Estimates, from a fitted model

# ML-estimated shear modulus G [GPa]; ML-estimated Debye temperature [K]
Dy2IrO5: 64, 350
Dy<sub>2</sub>N<sub>7</sub>Si<sub>2</sub>: 90, 540
Ti<sub>3</sub>AlC<sub>1.9</sub>Sn<sub>0.1</sub>: 120, 730
Rh2TeGa: 44, 240
NaInF<sub>4</sub>: 27, 350
GeRu3: 100, 400
NaAlGeTe6C6: 9, 160
Pd<sub>5</sub>Ge<sub>3</sub>: 41, 260
SmTiSn: 39, 260
Ba2TiSe4: 15, 180
Ba(AsCl<sub>6</sub>)<sub>2</sub>: 5.6, 160
Hf<sub>2</sub>InPt: 52, 230
Fe<sub>0.53</sub>Ru<sub>0.47</sub>: 130, 480
SrAg2RuF8: 17, 240
LaPSe: 38, 290
Sn<sub>0.75</sub>In<sub>0.25</sub>: 13, 160
Ho<sub>3</sub>La<sub>2</sub>Al<sub>3</sub>O<sub>12</sub>: 90, 490
YbNi<sub>2</sub>Sb<sub>2</sub>: 38, 240
monoclinic Cr<sub>6</sub>Sn<sub>5</sub> (C2/c): 48, 320
Eu<sub>2</sub>ZnF<sub>6</sub>: 31, 310
orthorhombic O(FeB)<sub>2</sub> (Cmmm): 100, 610
ZrNbCo<sub>2</sub>As<sub>2</sub>: 90, 410
Be<sub>0.98</sub>Co<sub>0.02</sub>: 130, 1300
C2CeSi2: 90, 530
Ca2ZnSbAs: 29, 290
C2/m RhBr3: 13, 160
Zn<sub>2</sub>NiF<sub>6</sub>: 41, 430
Mg2Zr3: 35, 310
Sm<sub>2</sub>CaAl<sub>2</sub>O<sub>7</sub>: 110, 600
Ti<sub>0.1</sub>Hf<sub>0.9</sub>N<sub>0.935</sub>: 170, 450
Mg<sub>0.73</sub>Li<sub>0.27</sub>: 18, 420
Rb<sub>2</sub>CaBr<sub>4</sub>: 7.8, 150